ML-DFT-HSE06 gives K₃AcMgB₄O₁₀ (P1̄) a bandgap calculated with spin–orbit coupling (SOC) of 5.88 eV.

ML-DFT-r2SCAN gives YSc₂AlC (P4/mmm) a B/G ratio of 1.173.

ML-r2SCAN shifted to the HSE06 gap gives MgCdSiAs₄O₁₄ (R3m) an Abbe value of 46.9.

ML-r2SCAN and r2SCAN+rVV10 gives Hg₃Bi₂Te₆Br₈Cl₂ (I2₁3) a maximum polar-mode LO frequency ωLO of 212 cm⁻¹.

ML-r2SCAN+rVV10 gives CuAu(001) [P4/mmm] grown on MgCN₂(011̄2) [R3̄m] a minimum atom–atom distance between film and substrate of 2.07 Å.

ML-DFT-r2SCAN predicts that spinel Si₂GeN₄ has a polaron effective mass m*p (electron) of 0.46 m_e.

ML-r2SCAN shifted to the HSE06 gap predicts that LaAl4C3N (P-1) has a direct optical absorption coefficient α at λ = 589 nm of 4.1 per μm.

ML-r2SCAN, of the electrons alone, at long wavelengths gives trisilver arsenate (Ag₃AsO₄) (I4̄2m) a real part of the refractive index of 2.23.

ML-r2SCAN+rVV10 predicts that C6H6Br2KNO3S (P21/c) has an average volume per atom of 13.1 Å^3/atom.

ML-DFT-r2SCAN gives Zr₈Sc₂Ga₂₅Rh₇ (Pm3̄m) a B/G ratio of 2.06.

ML-r2SCAN+U gives YFO (YFeO₃) (Pnma) (at 300 K) a κL at 100 nm grain size of 4.06 W/m·K.

ML-r2SCAN+U predicts that Ba₃Sr₂Co₃Ge₂Mo₅O₂₅ (P1̄) has a magnetization of 0.055 T.

ML-r2SCAN+U predicts that PdCo₆O₁₆ (P2/m) has a band gap pressure coefficient of -12 meV/GPa.

ML-DFT-r2SCAN gives Ca2MgAl2BiSb2Pd2 (Fmmm) a lightness (L*) of 74.4.

ML-r2SCAN+rVV10 predicts that Ar(100) [Fm3̄m] grown on ScNiSb(110) [F4̄3m], lattice match 2 has an interface dipole potential of -0.69 eV.

ML-DFT-r2SCAN predicts that Ca₂MoAu₃Sb₄ (P4̄m2) has a spin polarization at the Fermi level of 15 %.